# Properties predicted by machine learning for known or invented materials (not calculations)

Formula  Theory  Energy per unit area to separate the interface into unrelaxed slabs [J/m²]
1L-MoSi₂N₄ in contact with Td-MoTe₂  ML-r²SCAN+rVV10  0.27
1L-ZrNCl in contact with HfTe₂  ML-r²SCAN+rVV10  0.20
monolayer Sb2Te3 on Ag(100)  ML-r²SCAN+rVV10  0.85
1L-Sb₂Te₃ in contact with As (011̄2)  ML-r²SCAN+rVV10  0.35
monolayer SnS2 on CoSi2(110)  ML-r²SCAN+rVV10  4.08
monolayer HfSe2 on HfTe2  ML-r²SCAN+rVV10  0.23
1L-GaS in contact with Ti (0001)  ML-r²SCAN+rVV10  5.99
monolayer SnSe2 on Sc(0001)  ML-r²SCAN+rVV10  7.67
1L-MoTe₂ in contact with NiTe₂  ML-r²SCAN+rVV10  0.31
1L-PtTe₂ in contact with Re (0001)  ML-r²SCAN+rVV10  1.73
monolayer BiOI on Ti2CCl2  ML-r²SCAN+rVV10  0.23
1L-HfSe₂ in contact with Ir (100)  ML-r²SCAN+rVV10  1.54
monolayer ZrS2 on Tl(0001)  ML-r²SCAN+rVV10  0.64
1L-ZrNCl in contact with PtTe  ML-r²SCAN+rVV10  0.23
1L-ZrS₃ in contact with Ti₂CCl₂  ML-r²SCAN+rVV10  0.28
1L-WSi₂N₄ in contact with Ru (101̄0)  ML-r²SCAN+rVV10  0.61